Surrogate-model predictions

Crystal, Space group, System, Functional, Remark, Result
Nb, -, vacancy-assisted diffusion of substitutional Al on Nb sites, ML-predicted r2SCAN, -, migration barrier 0.98 eV
AlN, P63mc, "Ag migration by the vacancy mechanism, wurtzite, on Al's site, paired with a vacancy of Al, charge -5", ML-r2SCAN, -, migration barrier 2.3 eV
ZnSe, -, Nb–In defect pair (Nb_Zn–In_Zn), ML-HSE06, shallow levels aren't counted, (+/0) defect level below the bottom of the conduction band 0.41 eV
Si, Fd-3m, "Cd migration by the vacancy mechanism, diamond-cubic, on Si's site, paired with a vacancy of Si, charge +2", estimated HSE06, -, migration barrier 1.59 eV
C, Fd-3m, "Si migration by the interstitial mechanism, diamond-cubic, charge +2", ML-estimated HSE06, -, migration barrier 2.74 eV
monoclinic HfO2, -, W–Nb defect pair (W_Hf–Nb_Hf), estimated HSE06, shallow levels aren't counted, (2+/+) defect level above the top of the valence band 3.3 eV
4H-SiC, -, F–Sc defect pair (F_i–Sc_C), ML-estimated HSE06, shallow levels aren't counted, (+/0) defect level above the top of the valence band 1.15 eV
InP, -, Fe–Cl defect pair (Fe_i–Cl_i), estimated HSE06, shallow levels aren't counted, (2+/+) defect level above the top of the valence band 0.31 eV